# Properties predicted by machine learning for known or invented materials (not first-principles results)

Crystal; Symmetry; Method; Photon energy at which the direct absorption coefficient reaches 1 μm⁻¹ [eV]
CsRb3Pa2Cl12; P4/mcc; ML-r²SCAN shifted to the HSE06 gap + SOC; 3.05
Cs3SbS4; I-43m; ML-r²SCAN+rVV10 shifted to the HSE06 gap; 3.80
C15H17N5Se2; P-1; ML-r²SCAN+rVV10 shifted to the HSE06 gap; 3.11
Ag2PuO2F4; P-1; ML-r²SCAN shifted to the HSE06 gap; 2.39